Cl3F4Mn (P-1) by ML-r2SCAN+rVV10 (remark: without LO-TO splitting) => top zone-centre optical mode 633 1/cm
tin tantalum arsenide (SnTa4As8) (F-43m) by ML-DFT (r2SCAN) (remark: without LO-TO splitting) => top zone-centre optical mode 262 1/cm
strontium lutetium oxide (Sr3Lu2O6) (I4/mmm) by ML-r2SCAN+U (remark: without LO-TO splitting) => top zone-centre optical mode 638 1/cm
zinc palladium indium oxide (Zn7PdIn16O32) (P-43m) by ML-r2SCAN+U (remark: without LO-TO splitting) => top zone-centre optical mode 623 1/cm
copper scandium oxide (CuScO2) (R-3m) by ML-DFT (r2SCAN) (remark: without LO-TO splitting) => top zone-centre optical mode 703 1/cm
barium lutetium cobalt oxide (BaLuCo4O7) (Cc) by ML-r2SCAN+U (remark: without LO-TO splitting) => top zone-centre optical mode 674 1/cm
cesium oxide (Cs2O2) (Immm) by ML-DFT (r2SCAN) (remark: without LO-TO splitting) => top zone-centre optical mode 818 1/cm
BaCaO4 (P4/mmm) by ML-DFT (r2SCAN) (remark: without LO-TO splitting) => top zone-centre optical mode 948 1/cm
sodium manganese oxide (Na3MnO4) (I-42m) by ML-r2SCAN+U (remark: without LO-TO splitting) => top zone-centre optical mode 772 1/cm
B2CdF2O3 (P31m) by ML-r2SCAN+rVV10 (remark: without LO-TO splitting) => top zone-centre optical mode 1189 1/cm
CK2N2 (Pmm2) by ML-DFT (r2SCAN) (remark: without LO-TO splitting) => top zone-centre optical mode 2085 1/cm
Cl6F3NNbRb2 (P-1) by ML-DFT (r2SCAN) (remark: without LO-TO splitting) => top zone-centre optical mode 1589 1/cm